Surrogate-model predictions for real and hypothetical materials (not simulated directly).

At the ML-r²SCAN level, La2CuNi3As4 in P-4m2 shows a resistivity scaling figure of merit ρλ for the best axis of 18 ×10⁻¹⁶ Ω m².
At the ML-r²SCAN level, Ag9In2Ga in Pm shows a resistivity scaling figure of merit ρλ for the best axis of 10 ×10⁻¹⁶ Ω m².